| formula | symmetry | method | remark | result |
|---|---|---|---|---|
| tetragonal FePaGe2O8 | I-4m2, No. 119 | ML-HSE06 hybrid DFT | - | electronic dielectric constant 4.47 |
| In3Mn/amorphous zirconia gate stack | - | ML-r2SCAN meta-GGA | a learned potential made the glass; this method failed a lab check | effective metal work function 4.01 eV |